These calculated values have been blurred a little, so none is exact

Formula & System & Method & Migration barrier (in all three dimensions) [eV] \\
\hline
ZnSe & interstitially diffusing Cl in the +1 charge state, zinc-blende & approximate HSE06 & 0.97 \\
AlAs & H on interstitial sites, q = +1, zinc-blende & approximate r2SCAN & 0.53 \\